# Learned estimates of DFT results for materials that may not exist (not simulated directly)

With ML-r2SCAN+rVV10 and HSE06, we obtain for C15H13ClN4O (space group P2) a static εr of 3.8. Calculations on potassium triborate (space group C2/c) with ML-DFT (r2SCAN) yield a static εr of 5.7. With ML-DFT (r2SCAN), we obtain for Rb2NaVIn4O10 (space group Cmc21) a static εr of 10. Calculations on copper(II) fluorosulfate (space group P-1) with ML-r2SCAN+U and HSE06 yield a static εr of 4.4. Calculations on ZnNiFeGaO5 (space group Pm) with ML-r2SCAN+U, with HSE06's ε∞ yield a static εr of 11. Calculations on AgBi5Te2Se4S2 (space group Pc) with ML-r2SCAN and r2SCAN+rVV10 yield a static εr of 78. With ML-DFT (r2SCAN), we obtain for Mg3Be2P6 (space group P2221) a static εr of 12. Calculations on Li4Ba3Ge2N6 (space group C2/m) with ML-r2SCANh yield a static εr of 23.